{"formula": "hexagonal CaRh6GeSb3", "sg": "P-6m2", "xc": "ML-r²SCAN", "heat of formation [eV atom⁻¹]": -0.64}
{"formula": "Sr2Mo2Hg3", "sg": "C2/m", "case": "(31-1) surface", "xc": "an ML model of the study of adsorption in HSE06 (starting from r2SCAN's structures)", "O adsorption energy (HSE06) [eV]": -1.28}
{"formula": "monoclinic LuMoO4(11-1)", "sg": "C2/c", "case": "from the bulk band edges", "xc": "ML-HSE", "E_vac − E_VBM [eV]": 6.30}
{"formula": "orthorhombic Cu2CdSiSeS3", "sg": "Pmn2_1", "xc": "ML-r2SCAN, averaged at 300 K, over all directions", "mean hole effective mass m_h* [mₑ]": 1.10}
{"formula": "GaAs (001)–PdGa5 interface", "xc": "ML-r²SCAN", "γ_int [J m⁻²]": 0.57}
{"formula": "trigonal RbAsSeO6(0001)", "sg": "P312", "case": "from the bulk band edges", "xc": "ML-HSE", "E_vac − E_VBM [eV]": 5.57}
{"formula": "tetragonal Pt2CdH2", "sg": "I4/mmm", "xc": "ML-r²SCAN", "heat of formation [eV atom⁻¹]": -0.13}
{"formula": "monoclinic Cs3BiCl6", "sg": "P2_1/c", "xc": "ML-r2SCAN+rVV10", "m_e* [mₑ]": 1.71}